Machine-learning estimates, not calculations

{"formula": "Ta5B6(111)/CoAl(100) interface", "xc": "ML-predicted r²SCAN+rVV10", "interfacial work of separation [J/m2]": 5.5}
{"formula": "SrPd5(0001)/LaBi(100) interface", "xc": "ML-predicted r²SCAN+rVV10", "interfacial work of separation [J/m2]": 2.5}
{"formula": "Au(110)/WSe2(0001) interface", "xc": "ML-predicted r²SCAN+rVV10", "remark": "this method failed a lab check: work of separation", "interfacial work of separation [J/m2]": 0.8}
{"formula": "Ag(100)/XeF2(101) interface", "xc": "ML-predicted r²SCAN+rVV10", "remark": "this method failed a lab check: work of separation", "interfacial work of separation [J/m2]": 1.9}
{"formula": "I4/mcm Ba3TiS5(001) on F-43m GaSb(100)", "xc": "ML-predicted r²SCAN+rVV10", "interfacial work of separation [J/m2]": 0.9}
{"formula": "6H SiC(0001)A/Ba3Nb2O8(0001) interface", "xc": "ML-predicted r²SCAN+rVV10", "interfacial work of separation [J/m2]": 2.3}
{"formula": "V3Ge(110)/Pd3Te2(010) interface", "xc": "ML-predicted r²SCAN+rVV10", "interfacial work of separation [J/m2]": 4}
{"formula": "W2C(010)/YAlO3(110) interface", "xc": "ML-predicted r²SCAN+rVV10", "remark": "this method failed a lab check: work of separation", "interfacial work of separation [J/m2]": 2.6}
{"formula": "Cu(111) on Ni2B(112) (CuAl2 structure)", "xc": "ML-predicted r²SCAN+rVV10", "remark": "this method has passed no lab check, and failed one on pairs that react", "interfacial work of separation [J/m2]": 3.6}
{"formula": "KI(100)/Ge2As2Te5(0001) interface", "xc": "ML-predicted r²SCAN+rVV10", "interfacial work of separation [J/m2]": 0.2}
{"formula": "Ti5Al2C3(0001)/CuAl2(101) interface", "xc": "ML-predicted r²SCAN+rVV10", "interfacial work of separation [J/m2]": 3.7}
{"formula": "Pd13Te3(100)/ScAs(100) interface", "xc": "ML-predicted r²SCAN+rVV10", "interfacial work of separation [J/m2]": 2.2}
{"formula": "NbIr(100)/KCl(100) interface", "xc": "ML-predicted r²SCAN+rVV10", "remark": "this method failed a lab check: work of separation", "interfacial work of separation [J/m2]": 0.6}
{"formula": "Pm-3m RuAl(100) on P6/mmm NbB2(0001)", "xc": "ML-predicted r²SCAN+rVV10", "interfacial work of separation [J/m2]": 6.1}
{"formula": "IrGe4(10-10)/hexagonal ZnS(10-10) interface", "xc": "ML-predicted r²SCAN+rVV10", "remark": "this method failed a lab check: work of separation", "interfacial work of separation [J/m2]": 0.9}
{"formula": "NiSi(001)/ScAs(100) interface", "xc": "ML-predicted r²SCAN+rVV10", "interfacial work of separation [J/m2]": 1.6}